Estimates for ideal, clean interfaces

## cubic Nb₃Pt(100) on a body-centered tetragonal In(001) substrate
ML-r²SCAN+rVV10 results
ideal work of separation (W_sep): 2.8 J/m²